# ML estimates for possibly hypothetical materials

When CuSnO2 in Pmna is calculated with ML-r2SCAN shifted to the HSE06 gap, the direct absorption at 589 nm is 0 per μm.

We ran ML-r2SCAN shifted to the HSE06 gap on Be2Sn2As3P in C2, No. 5 and found that its direct absorption at 589 nm is 2 per μm.

We ran ML-r2SCAN+rVV10 shifted to the HSE06 gap on YNbSbAuO7 in P-1, No. 2 and found that its direct absorption at 589 nm is 0 per μm.

We ran ML-r2SCAN+rVV10 shifted to the HSE06 gap on BrIn2P2 in R-3, No. 148 and found that its direct absorption at 589 nm is 5 per μm.

When strontium superoxide in P21/c, No. 14 is calculated with ML-r2SCAN shifted to the HSE06 gap, the direct absorption at 589 nm is 0 per μm.

We ran ML-r2SCAN shifted to the HSE06 gap on Ba4Cr2TiS9 in P321, No. 150 and found that its direct absorption at 589 nm is 2 per μm.

We ran ML-r2SCAN+rVV10 shifted to the HSE06 gap on CaPbCl4 in C2/m, No. 12 and found that its direct absorption at 589 nm is 0 per μm.

When Na2CdSnSe4 in I-4, No. 82 is calculated with ML-r2SCAN+rVV10 shifted to the HSE06 gap, the direct absorption at 589 nm is 0 per μm.

We ran ML-r2SCAN shifted to the HSE06 gap on K3PbZn2F9 in Cm, No. 8 and found that its direct absorption at 589 nm is 0 per μm.

We ran ML-r2SCAN shifted to the HSE06 gap on Sr6SnGe2P6 in Pm, No. 6 and found that its direct absorption at 589 nm is 15 per μm.

We ran ML-r2SCAN shifted to the HSE06 gap on Cs3Rb4NaF8 in R-3m, No. 166 and found that its direct absorption at 589 nm is 0 per μm.

When Y3TbS6 in R-3, No. 148 is calculated with ML-r2SCAN+rVV10 shifted to the HSE06 gap, the direct absorption at 589 nm is 0 per μm.

We ran ML-r2SCAN shifted to the HSE06 gap on Li2HfWN4 in Pc, No. 7 and found that its direct absorption at 589 nm is 0 per μm.

We ran ML-r2SCAN+rVV10 shifted to the HSE06 gap on Ge2H6CsN4O4P in Fdd2, No. 43 and found that its direct absorption at 589 nm is 0 per μm.

When CuNpH6 in C2/m, No. 12 is calculated with ML-r2SCAN+rVV10 shifted to the HSE06 gap, the direct absorption at 589 nm is 1 per μm.

We ran ML-r2SCAN+U shifted to the HSE06 gap on Cs3Mo4O4(PO4)3 in P1, No. 1 and found that its direct absorption at 589 nm is 1 per μm.

We ran ML-r2SCAN+rVV10 shifted to the HSE06 gap on NaTaOCl4 in C2 and found that its direct absorption at 589 nm is 0 per μm.

We ran ML-r2SCAN shifted to the HSE06 gap on BaB2Se4 in P21/c, No. 14 and found that its direct absorption at 589 nm is 0 per μm.

When C12H20F2Br2O2Pd in P21 is calculated with ML-r2SCAN+rVV10 shifted to the HSE06 gap, the direct absorption at 589 nm is 0 per μm.

We ran ML-r2SCAN+rVV10 shifted to the HSE06 gap on Cs3InP2 in P-1 and found that its direct absorption at 589 nm is 6 per μm.

When NiMn10S10 in Pbam, No. 55 is calculated with ML-r2SCAN shifted to the HSE06 gap, the direct absorption at 589 nm is 10 per μm.

When Na4Li12Si3GeS16 in P-1, No. 2 is calculated with ML-r2SCAN shifted to the HSE06 gap, the direct absorption at 589 nm is 0 per μm.

We ran ML-r2SCAN shifted to the HSE06 gap on H4WSO8 in Cc and found that its direct absorption at 589 nm is 0 per μm.

We ran ML-r2SCAN shifted to the HSE06 gap on Na6BaO4 in P42/nmc, No. 137 and found that its direct absorption at 589 nm is 0 per μm.

We ran ML-r2SCAN+U shifted to the HSE06 gap on Ag2Ni2B12O21 in C2/c and found that its direct absorption at 589 nm is 0 per μm.

We ran ML-r2SCAN+rVV10 shifted to the HSE06 gap on Na2HgTeS in Pmc21 and found that its direct absorption at 589 nm is 4 per μm.

When Sr2RhAsO8 in P1, No. 1 is calculated with ML-r2SCAN shifted to the HSE06 gap, the direct absorption at 589 nm is 4 per μm.

When C15H23NO5 in P1 is calculated with ML-r2SCAN shifted to the HSE06 gap, the direct absorption at 589 nm is 0 per μm.

We ran ML-r2SCAN shifted to the HSE06 gap on zinc zirconate in R-3c, No. 167 and found that its direct absorption at 589 nm is 0 per μm.

When Na3Ni2OsO6 in C2/m, No. 12 is calculated with ML-r2SCAN+U shifted to the HSE06 gap, the direct absorption at 589 nm is 0 per μm.

We ran ML-r2SCAN+rVV10 shifted to the HSE06 gap on C15H14Cl2N2O2 in P-1, No. 2 and found that its direct absorption at 589 nm is 0 per μm.

When Mg3CrN4 in Pnma, No. 62 is calculated with ML-r2SCAN shifted to the HSE06 gap, the direct absorption at 589 nm is 0 per μm.